ML estimates for real and hypothetical materials (not simulated directly).

When body-centered cubic W(110) deposited on SiC(110) [F-43m] is calculated with ML-r2SCAN+rVV10 with HSE06 band edges (remark: this method failed a lab check), the Schottky barrier to the conduction band is 0.42 eV.